Estimated by a model fitted to DFT

With ML-estimated hybrid DFT (HSE06), we obtain for Si on Hf's site next to interstitial Mn in HfSiO4 (I41/amd) (remark: shallow levels aren't counted) a trap level Et − Ev (2-/1-) of 5.94 eV.